Approximate values: calculated results with some random noise added.

Approximate HSE06 hybrid DFT energy barrier for three-dimensional migration for Ru migration by the interstitial mechanism in SiC (F-43m, 3C, charge +2): about 4.0 eV.
The predicted E<sub>m</sub> along [0 0 1] for Ca interstitial migration in HfO<sub>2</sub> (hafnium(IV) oxide) (#29, polar orthorhombic, q = +2) (remark: r2SCAN's barrier changed by +0.47 eV from the smaller supercell to the larger, so it may not be converged in the cell's size), using approximate HSE06 hybrid DFT, is 1.54 eV.
Density functional theory with approximate HSE06 hybrid DFT puts the E<sub>m</sub> along [0 1 0] for diffusion of Al-site In via Al vacancies in Al<sub>2</sub>O<sub>3</sub> (aluminum(III) oxide) (#12, θ-phase, q = -3) at 3.08 eV.
Here the E<sub>m</sub> in the (0 0 1) plane for Pt interstitial migration in YOF (yttrium oxide fluoride) (#166, rhombohedral, q = 0) is given by approximate HSE06 hybrid DFT as 1.3 eV.
Next is Ge migration by the vacancy mechanism in C (Fd-3m, diamond-cubic, on C's site, paired with a vacancy of C, charge -2), where approximate r2SCAN meta-GGA puts the energy barrier for three-dimensional migration at about 8.09 eV.
Approximate HSE06 hybrid DFT | Zr migration by the interstitial mechanism in GaSb (F-43m, zinc-blende, charge +1, unpaired electrons: 3) (remark: If the spin changes on the way, to 1 unpaired electrons, the barrier in r2SCAN could be as low as 1.47 eV) | energy barrier for three-dimensional migration | 1.72 eV
Q: What is the approximate r2SCAN meta-GGA energy barrier for three-dimensional migration for Ge interstitial migration in SiC (carborundum) (#216, 3C, q = 0)? A: 1.85 eV.
For a system consisting of Cu migration by the vacancy mechanism in CaF2 (Fm-3m, fluorite-type, on Ca's site, paired with a vacancy of Ca, charge -2, unpaired electrons: 1), the approximate r2SCAN meta-GGA energy barrier for three-dimensional migration is about 2.20 eV.
Entry for Mo interstitial migration in Al<sub>2</sub>O<sub>3</sub> (aluminum(III) oxide) (#12, θ-phase, q = +2, unpaired electrons: 2): approximate r2SCAN meta-GGA E<sub>m</sub> along [0 1 0] = 0.90 eV.
For the energy barrier for three-dimensional migration for As interstitial migration in Y<sub>3</sub>Al<sub>5</sub>O<sub>12</sub> (yttrium aluminium garnet) (#230, garnet, q = -1) (remark: In r2SCAN a form with the displaced host atom further from the guest, or the host further rearranged, lies up to 0.4 eV below the lowest compact form; The lowest form's or the saddle's largest moves, in the smaller cell and then in HSE06, add up to over 0.8 Å, so HSE06's value is less sure), the approximate r2SCAN meta-GGA value is 1.54 eV.
Within approximate r2SCAN meta-GGA, the energy barrier for three-dimensional migration for C interstitial migration in TiN (titanium(III) nitride) (#225, rock-salt) comes to about 2.20 eV.
